Crystal, Space group, Theory, Valence-band spin splitting [meV]
MgMn6O13, "R-3, #148", ML-r2SCAN+SOC, 0.00
Y4Zr3O12, "P1, #1", ML-r2SCAN+SOC, 2.49
Ba4Al6O13, Iba2, ML-r2SCAN+SOC, 0.01
C8H6ClNO2, "P212121, #19", ML-r2SCAN+SOC, 0.03